A fitted model's guesses for materials that may not exist (not first-principles results).

ML-HSE06+SOC predicts that the In0.1875Al0.8125As0.75P0.25/Al0.4375Ga0.5625As0.9375Sb0.0625 heterojunction on AlP(001) (remark: this method failed a lab check) has an electron barrier from In0.1875Al0.8125As0.75P0.25 into Al0.4375Ga0.5625As0.9375Sb0.0625 of 0.28 eV.
ML-HSE06+SOC predicts that the Si1−xSnx (x = 0.09375)/AlxGa1−xAs (x = 0.5) heterojunction on Si(110) (remark: this method failed a lab check) has an electron barrier from Si0.90625Sn0.09375 into Al0.5Ga0.5As of 0.38 eV.
ML-HSE06+SOC predicts that the InxAl1−xN (x = 0.125)/AlxGa1−xN (x = 0.5) heterojunction on AlN(0001) (remark: this method failed a lab check) has an electron barrier from In0.125Al0.875N into Al0.5Ga0.5N of 0.05 eV.
ML-HSE06+SOC predicts that the InxGa1−xP (x = 0.125)/MgS heterojunction on Zn0.5625Cd0.4375Se0.75Te0.25(001) (remark: this method failed a lab check) has an electron barrier from In0.125Ga0.875P into MgS of 0.72 eV.
ML-HSE06+SOC predicts that the GaP/AlAs heterojunction on GaAs(001) (remark: this method failed a lab check) has an electron barrier from GaP into AlAs of 0.06 eV.
ML-HSE06+SOC gives the InAs/In0.0625Al0.3125Ga0.625As heterojunction on AlAs0.25P0.75(001) (remark: this method failed a lab check) an electron barrier from InAs into In0.0625Al0.3125Ga0.625As of 0.87 eV.
ML-HSE06+SOC predicts that the In0.1875Ga0.8125As0.3125Sb0.6875/In0.125Al0.875As0.25Sb0.75 heterojunction on Al0.25Ga0.75Sb(001) (remark: this method failed a lab check) has an electron barrier from In0.1875Ga0.8125As0.3125Sb0.6875 into In0.125Al0.875As0.25Sb0.75 of 0.79 eV.
ML-HSE06+SOC gives the InxAl1−xAs (x = 0.125)/AlAs heterojunction on ZnTe(001) (remark: this method failed a lab check) an electron barrier from In0.125Al0.875As into AlAs of -0.07 eV.
ML-HSE06+SOC gives the In0.625Al0.0625Ga0.3125As0.8125Sb0.1875/InxAl1−xP (x = 0.5625) heterojunction on AlAs0.5625Sb0.4375(001) (remark: this method failed a lab check) an electron barrier from In0.625Al0.0625Ga0.3125As0.8125Sb0.1875 into In0.5625Al0.4375P of 0.66 eV.
ML-HSE06+SOC predicts that the Al0.25Ga0.75As0.375P0.625/ZnxMg1−xSe (x = 0.75) heterojunction on GaAs(110) (remark: this method failed a lab check) has an electron barrier from Al0.25Ga0.75As0.375P0.625 into Zn0.75Mg0.25Se of -0.17 eV.
ML-HSE06+SOC gives the GaAs1−xPx (x = 0.125)/AlAs1−xPx (x = 0.0625) heterojunction on GaAs(001) (remark: this method failed a lab check) an electron barrier from GaAs0.875P0.125 into AlAs0.9375P0.0625 of -0.01 eV.
ML-HSE06+SOC gives the ZnxCd1−xS (x = 0.6875)/GaAs heterojunction on GaAs(001) (remark: this method failed a lab check) an electron barrier from Zn0.6875Cd0.3125S into GaAs of 0.08 eV.
ML-HSE06+SOC predicts that the InxGa1−xAs (x = 0.1875)/GaAs1−xSbx (x = 0.625) heterojunction on GaAs(001) (remark: this method failed a lab check) has an electron barrier from In0.1875Ga0.8125As into GaAs0.375Sb0.625 of 0.38 eV.
ML-HSE06+SOC gives the Si1−xGex (x = 0.78125)/Si1−xGex (x = 0.46875) heterojunction on AlP(110) (remark: this method failed a lab check) an electron barrier from Si0.21875Ge0.78125 into Si0.53125Ge0.46875 of -0.06 eV.
ML-HSE06+SOC predicts that the AlAs1−xSbx (x = 0.4375)/InxAl1−xAs (x = 0.6875) heterojunction on In0.125Ga0.875As(110) (remark: this method failed a lab check) has an electron barrier from AlAs0.5625Sb0.4375 into In0.6875Al0.3125As of -0.16 eV.
ML-HSE06+SOC predicts that the Si1−xGex (x = 0.03125)/Si1−xGex (x = 0.3125) heterojunction on GaAs(110) (remark: this method failed a lab check) has an electron barrier from Si0.96875Ge0.03125 into Si0.6875Ge0.3125 of 0.18 eV.
ML-HSE06+SOC predicts that the Zn0.375Mg0.625Se0.625Te0.375/In0.875Al0.125As0.8125P0.1875 heterojunction on InP(001) (remark: this method failed a lab check) has an electron barrier from Zn0.375Mg0.625Se0.625Te0.375 into In0.875Al0.125As0.8125P0.1875 of -0.90 eV.
ML-HSE06+SOC predicts that the In0.5625Ga0.4375As0.9375P0.0625/ZnSe1−xTex (x = 0.3125) heterojunction on Zn0.875Cd0.125Se(001) (remark: this method failed a lab check) has an electron barrier from In0.5625Ga0.4375As0.9375P0.0625 into ZnSe0.6875Te0.3125 of 0.67 eV.
ML-HSE06+SOC gives the Al0.5625Ga0.4375As0.9375Sb0.0625/GaAs heterojunction on GaAs(001) (remark: this method failed a lab check) an electron barrier from Al0.5625Ga0.4375As0.9375Sb0.0625 into GaAs of -0.30 eV.
ML-HSE06+SOC predicts that the MgS/Si1−xGex (x = 0.6875) heterojunction on Ge(110) (remark: this method failed a lab check) has an electron barrier from MgS into Si0.3125Ge0.6875 of -0.51 eV.
ML-HSE06+SOC predicts that the InxGa1−xAs (x = 0.4375)/Zn0.3125Cd0.25Mg0.4375Se heterojunction on Zn0.125Cd0.875Te(001) (remark: this method failed a lab check) has an electron barrier from In0.4375Ga0.5625As into Zn0.3125Cd0.25Mg0.4375Se of 0.87 eV.
ML-HSE06+SOC predicts that In0.6875Ga0.3125As/GaAs on In0.375Al0.625As(001) (remark: this method failed a lab check) has an electron barrier from In0.6875Ga0.3125As into GaAs of 0.38 eV.
ML-HSE06+SOC predicts that the In0.625Al0.375As0.9375Sb0.0625/InAs1−xSbx (x = 0.0625) heterojunction on InP(001) (remark: this method failed a lab check) has an electron barrier from In0.625Al0.375As0.9375Sb0.0625 into InAs0.9375Sb0.0625 of -0.50 eV.
ML-HSE06+SOC predicts that the Zn0.5625Cd0.4375Se0.375Te0.625/Al0.5Ga0.5As0.5625Sb0.4375 heterojunction on AlSb(001) (remark: this method failed a lab check) has an electron barrier from Zn0.5625Cd0.4375Se0.375Te0.625 into Al0.5Ga0.5As0.5625Sb0.4375 of 0.07 eV.